crystal	symmetry	system	functional	remark	result
glassy Hf22.7Si15.8O30.8N30.8	-	-	ML-r2SCAN with HSE06's shift	a learned potential made the glass; this method failed a lab check	estimated Tauc gap 3.72 eV
CaCWO5	Pbca	Ca and W on each other's sites, charge: 0	ML-r²SCAN	-	energy to exchange two nearby atoms 4.32 eV
Al0.5Ga0.5As0.0625P0.9375/InxGa1−xP (x = 0.6875) heterojunction, strained to InP (001)	-	-	ML-HSE06 with spin–orbit coupling	this method failed a lab check	electron barrier from the first layer into the second -0.02 eV
Pd14AuZn	P4/mmm	-	ML-r²SCAN	-	energy of formation -0.10 eV/atom
CsSrAs	P-62m	(10-10) facet	ML-r²SCAN	-	surface energy 0.35 J/m2
Sr2GaRuO6	Cm	(021) facet	ML-r²SCAN	-	ionization energy 4.72 eV
amorphous Sb65Sc35 oxide	-	-	ML-r²SCAN	a learned potential made the glass	formation energy -2.33 eV/atom
GdLaSe3	P2221	-	ML-r2SCAN and PBEsol	-	static permittivity 22.7
K impurity in Mo at T = 900 K	-	-	ML-r²SCAN	-	free energy of segregation to grain boundaries -2.24 eV
glassy germanium-arsenic-tellurium-selenium (13 at.% Ge, 47 at.% As, 5 at.% Te and 35 at.% Se)	-	-	ML-r2SCAN with HSE06's shift	a learned potential made the glass; this method failed a lab check	estimated Tauc gap 1.16 eV
Te3SeO8	P-1	-	ML-r2SCAN+rVV10	-	energy of formation -1.04 eV/atom
AgAs2	Pa-3	(210) surface	ML-r2SCAN+rVV10	-	work function 4.84 eV